compound & space group & theory & resistivity–mean free path product (ρλ) [×10⁻¹⁶ Ω m²] \\
\hline
monoclinic Sr3Pt2Ga4 & C2/m, no. 12 & ML-r²SCAN & 19.7 \\
monoclinic Ba2Co2Si2C & C2/m, no. 12 & ML-r²SCAN & 27.7 \\
tetragonal Sc5Ni4Pt & P4/mmm, no. 123 & ML-r²SCAN & 8.3 \\
orthorhombic Ti2CrCo2PdAl2 & Imm2, no. 44 & ML-r²SCAN & 28.4 \\
SrCo & R-3m & ML-r²SCAN+rVV10 & 31.8 \\
ScMoAg & P4/nmm & ML-r²SCAN & 16.4 \\
orthorhombic La6In5Ge & Cmmm, no. 65 & ML-r²SCAN & 28.7 \\
hexagonal CaTh2N3 & P6_3/mmc, no. 194 & ML-r²SCAN & 30.4 \\
orthorhombic LaBa3Al & Cmme, no. 67 & ML-r²SCAN & 45.8 \\
orthorhombic Ba3CaPd8 & Imma, no. 74 & ML-r²SCAN & 53.4 \\
Ru2Pt9RhS9 & P-1 & ML-r²SCAN & 37.9 \\
rhombohedral Hf2Zr16Fe17Sb4W2 & R3, no. 146 & ML-r²SCAN & 33.9 \\
orthorhombic La3Ir4Ge4 & Immm, no. 71 & ML-r²SCAN & 23.7 \\
tetragonal HfAu2 & I4_1/amd, no. 141 & ML-r²SCAN & 21.5 \\
hexagonal YFe3Ge2 & P6/mmm, no. 191 & ML-r²SCAN & 50.7 \\
monoclinic Co2Ni6Rh & C2/m, no. 12 & ML-r²SCAN & 8.4 \\
cubic Ni3Ge & Pm-3m, no. 221 & ML-r²SCAN & 27.6 \\
trigonal Sr2Sc3TcSn6 & P3, no. 143 & ML-r²SCAN & 49.6 \\
orthorhombic GaS2 & Cmcm, no. 63 & ML-r²SCAN+rVV10 & 36.9 \\
tetragonal SrPdCuP2 & I-4m2, no. 119 & ML-r²SCAN & 19.0 \\
orthorhombic CuAu4 & Ccce, no. 68 & ML-r²SCAN & 10.5 \\
hexagonal Li2ScCoCu2 & P6_3/mmc, no. 194 & ML-r²SCAN & 18.4 \\
orthorhombic Mo6NiIr5 & Immm, no. 71 & ML-r²SCAN & 8.7 \\
cubic TiTaFeGe & F-43m, no. 216 & ML-r²SCAN & 19.2 \\
TaV2Mo2 & R-3m & ML-r²SCAN & 9.0 \\
hexagonal LuNi2Al3 & P6/mmm, no. 191 & ML-r²SCAN & 15.0 \\
tetragonal Sc2NbRh9 & P4/mmm, no. 123 & ML-r²SCAN & 8.4 \\
triclinic LaCo5Sn & P-1, no. 2 & ML-r²SCAN & 20.6 \\
orthorhombic Mg2Ag2Cu15 & Pmmm, no. 47 & ML-r²SCAN & 10.0 \\
cubic Zr12ScTi3In3Co5 & F-43m, no. 216 & ML-r²SCAN & 37.2 \\
orthorhombic Au2ZnGa2 & Imma, no. 74 & ML-r²SCAN & 11.3 \\
Ba3CaMg6IrPt2 & C2/m & ML-r²SCAN & 26.4 \\